SrAl2O4 (P-1, #2)
functional: ML-r2SCANh
ε_inf: 2.69

Na11Fe3Co2Cl18F6 (P-1)
functional: ML-DFT-HSE06
predicted energy gap: 2.67 eV